formula	space group	method	elastic stiffness C44 [GPa]
InPd₃Ge₂	Cmmm, orthorhombic	ML-DFT (r2SCAN)	31.0
SrInNi₂P₂	P3̄m1, trigonal	ML-DFT (r2SCAN)	38.6
La₂Si₄Sn₃Sb	P4̄m2, tetragonal	ML-DFT (r2SCAN)	21.3
C₁₇H₂₃Cl₂N₃O₂Co	P1, triclinic	ML-r2SCAN+rVV10	6.8
MnAl₄B₄Mo₅Au₂	Pmm2, orthorhombic	ML-DFT (r2SCAN)	110.8
SrPtAu	C2/m, monoclinic	ML-DFT (r2SCAN)	36.2
NaGdAs	Pnma, orthorhombic	ML-DFT (r2SCAN)	29.6
PdAu₆In	I4/mmm, tetragonal	ML-DFT (r2SCAN)	32.4
Sc₂PtAl₆	P3̄m1, trigonal	ML-DFT (r2SCAN)	48.1
V₂Ir₃Pd	Cmmm, orthorhombic	ML-DFT (r2SCAN)	175.0
Li₉NS₃	Pm3̄m, cubic	ML-DFT (r2SCAN)	48.9
C₂H₆NI₂	P1̄, triclinic	ML-DFT (r2SCAN)	6.5
Sc₄O₄Se₃	Pnma, orthorhombic	ML-DFT (r2SCAN)	29.8
Pu₈Ge₃Se₄S	R3̄m, rhombohedral	ML-DFT (r2SCAN)	49.8
PdSnGaMg	F4̄3m, cubic	ML-DFT (r2SCAN)	31.6
MnCo₄Ga₃	R3̄m, rhombohedral	ML-DFT (r2SCAN)	69.1
Mg5HfPd4	P4/mmm	ML-DFT (r2SCAN)	60.9
K₃Ir₇O₉S₃	Cm, monoclinic	ML-DFT (r2SCAN)	18.1
Zn₂MnHfO₆	R3, rhombohedral	ML-r2SCAN+U	89.7
NaAlSiO₄	P2₁3, cubic	ML-DFT (r2SCAN)	39.4
Ir2TiPt	I4/mmm	ML-DFT (r2SCAN)	198.2
SrIrO₃	I4₁/a, tetragonal	ML-DFT (r2SCAN)	59.4
Sc2Pd5Al	Pbam	ML-DFT (r2SCAN)	54.8
V₂₁Ni₃Ir₈	Fm3̄m, cubic	ML-DFT (r2SCAN)	106.6
Na₂Co₅Mo₄O₁₆Cl₄	P1̄, triclinic	ML-r2SCAN+U	24.0
Cu₇Co₄Ga	P1̄, triclinic	ML-DFT (r2SCAN)	67.7
B₃Pd₃Pt₉Au₈C	Immm, orthorhombic	ML-DFT (r2SCAN)	27.9
Ca₂AlGe₂	C2/m, monoclinic	ML-DFT (r2SCAN)	32.5
NaV₃O₆(SeO₃)₂	Pbcn, orthorhombic	ML-DFT (r2SCAN)	27.2
HfSiTe₅As₂	Immm, orthorhombic	ML-r2SCAN+rVV10	10.6
MnAlSn₂S₅	Cmc2₁, orthorhombic	ML-r2SCAN+rVV10	11.9
NbNiSn₂	P4/nmm, tetragonal	ML-DFT (r2SCAN)	64.6